Surrogate-model predictions

compound; space group; case; theory; result
MgO; Fm-3m; Ca on Mg's site next to Ca on Mg's site; surrogate HSE06; pair binding energy for Ca_{Mg}[0] + Ca_{Mg}[0] → (Ca_{Mg}-Ca_{Mg})[0] (isolated defects minus complex) -0.05 eV
alpha-quartz SiO₂; -; Mg_{Si}–Naᵢ; ML-estimated HSE06; pair binding energy for Mg_{Si}[0] + Naᵢ[+1] → (Mg_{Si}-Naᵢ)[+1] (isolated defects minus complex) 0.99 eV
zircon-type ZrSiO₄; -; Cl_{O}–Sb_{Si}; estimated HSE06; pair binding energy for Cl_{O}[−1] + Sb_{Si}[−1] → (Cl_{O}-Sb_{Si})[−2] (isolated defects minus complex) 0.71 eV
ZnTe; F-43m; Al on Zn's site next to interstitial Ni; surrogate HSE06; pair binding energy for Al_{Zn}[+1] + Niᵢ[+1] → (Al_{Zn}-Niᵢ)[+2] (isolated defects minus complex) -0.3 eV
zinc-blende ZnS; F4̄3m; Cu_{Zn}–Clᵢ; ML-predicted HSE06; pair binding energy for p-type limit, EF = Ev (isolated defects minus complex) 0.37 eV
ceria (CeO₂); -; Si_{Ce}–Vac_{O}; ML-predicted HSE06; pair binding energy for Si_{Ce}[0] + Vac_{O}[+2] → (Si_{Ce}-Vac_{O})[+2] (isolated defects minus complex) 0.67 eV
diamond-cubic Ge; Fd3̄m; S_{Ge}–Oᵢ; surrogate HSE06; pair binding energy for S_{Ge}[0] + Oᵢ[0] → (S_{Ge}-Oᵢ)[0] (isolated defects minus complex) 0.62 eV
rutile TiO2; P42/mnm; La on Ti's site next to La on Ti's site; surrogate HSE06; pair binding energy for La_{Ti}[−1] + La_{Ti}[−1] → (La_{Ti}-La_{Ti})[−2] (isolated defects minus complex) -0.08 eV
HfZrO4; Pc; Ca on Zr's site next to Mg on Hf's site, an ordered alloy; ML-predicted HSE06; pair binding energy for Ca_{Zr}[0] + Mg_{Hf}[+1] → (Ca_{Zr}-Mg_{Hf})[+1] (isolated defects minus complex) 1.24 eV
4H-SiC; P6₃mc; W_{C}–Kᵢ; estimated HSE06; pair binding energy for EF = Ev + Eg/2 (isolated defects minus complex) -0.33 eV
zinc-blende GaAs; F-43m; As on Ga's site next to P on Ga's site; ML-HSE06; pair binding energy for As_{Ga}[0] + P_{Ga}[0] → (As_{Ga}-P_{Ga})[0] (isolated defects minus complex) 0.46 eV
rutile GeO₂; -; Mg_{Ge}–Clᵢ; ML-HSE06; pair binding energy for Mg_{Ge}[−1] + Clᵢ[+1] → (Mg_{Ge}-Clᵢ)[0] (isolated defects minus complex) 1.8 eV
diamond cubic Si; -; Pd_{Si}–Te_{Si}; estimated HSE06; pair binding energy for n-type limit, EF = Ec (isolated defects minus complex) 1.36 eV
beta-Si3N4; P63/m; Mg on Si's site next to Na on Si's site; surrogate HSE06; pair binding energy for Mg_{Si}[−2] + Na_{Si}[−1] → (Mg_{Si}-Na_{Si})[−3] (isolated defects minus complex) -0.3 eV
m-ZrO₂; -; Sn_{Zr}–Kᵢ; estimated HSE06; pair binding energy for Sn_{Zr}[0] + Kᵢ[+1] → (Sn_{Zr}-Kᵢ)[+1] (isolated defects minus complex) 0.25 eV
hexagonal La2O3; P-3m1; Si on O's site next to Sn on La's site; ML-predicted HSE06; pair binding energy for Si_{O}[+4] + Sn_{La}[+1] → (Si_{O}-Sn_{La})[+5] (isolated defects minus complex) 1.3 eV